Machine-learning estimates, not calculations

Formula  Symmetry  System  Theory  Remark  Result
beta-N₄Si₃  -  Be–P defect pair (Be_{Si}–P_{Si})  ML-estimated HSE06  shallow levels aren't counted  (−/0) defect level below the bottom of the conduction band 4.88 eV
HfO₄Zr  Pc, No. 7  Na–Y defect pair (Na_{Zr}–Y_{Hf}), ordered mixed crystal  ML-predicted HSE06  -  pairing energy for Fermi energy at the conduction band edge (> 0 is attractive) -0.38 eV
alpha-CaF₂  -  Y–H defect pair (Y_{Ca}–Hᵢ)  surrogate HSE06  -  pairing energy for (Y_{Ca}-Hᵢ)[2+] formed from Y_{Ca}[+] + Hᵢ[+] (> 0 is attractive) -0.4 eV
theta-Al2O3  C2/m  Hf on Al's site next to La on Al's site  ML-predicted HSE06  shallow levels aren't counted  acceptor ionization energy (−/0) 5.6 eV
ZnTe  F-43m  vanadium migration by the interstitial mechanism, zinc-blende, charge +1  ML-estimated HSE06  -  migration barrier 0.95 eV
monoclinic HfO₂  P2₁/c, No. 14  Cu–Li defect pair (Cuᵢ–Liᵢ)  estimated HSE06  -  pairing energy for Fermi level at the host's own trapped hole's level (> 0 is attractive) -0.4 eV
CTa  Fm3̄m, No. 225  vacancy-mediated Be diffusion on the Ta sublattice, rock-salt  ML-r²SCAN  -  migration barrier 4.46 eV
BeO  P6₃mc, No. 186  vacancy-mediated F diffusion on the O sublattice, wurtzite, +3 charge state  ML-r²SCAN  -  migration barrier 2.78 eV
alpha-OSn  P4/nmm, No. 129  Si–Zn defect pair (Si_{Sn}–Zn_{Sn})  ML-estimated HSE06  -  pairing energy for Fermi energy at the valence band edge (> 0 is attractive) 0.18 eV
GaN  -  vacancy-mediated K diffusion on the Ga sublattice, -5 charge state  surrogate r²SCAN  -  migration barrier 2.44 eV
h-BN  -  Be–F defect pair (Be_{B}–F_{N})  ML-estimated HSE06  -  pairing energy for Fermi energy at mid-gap (> 0 is attractive) 3.52 eV
InP  -  Si–Zn defect pair (Si_{P}–Zn_{In})  ML-estimated HSE06  shallow levels aren't counted  (2−/−) defect level above the top of the valence band 0.52 eV
OZn  -  Fe–Zn defect pair (Feᵢ–Znᵢ)  estimated HSE06  shallow levels aren't counted  (3+/4+) defect level above the top of the valence band 0.64 eV
β-Ga2O3  C2/m  C on Ga's site next to Cl on O's site  ML-HSE06  -  pairing energy for Fermi energy at the conduction band edge (> 0 is attractive) 0.98 eV
A-type La₂O₃  -  Ca–S defect pair (Ca_{La}–S_{O})  surrogate HSE06  -  pairing energy for Fermi energy at the conduction band edge (> 0 is attractive) 0.34 eV
2H-MoS₂  P6₃/mmc, No. 194  vacancy–Mn defect pair (V_{Mo}–Mnᵢ)  estimated HSE06  -  pairing energy for (V_{Mo}-Mnᵢ)[−] formed from V_{Mo}[2−] + Mnᵢ[+] (> 0 is attractive) 3.49 eV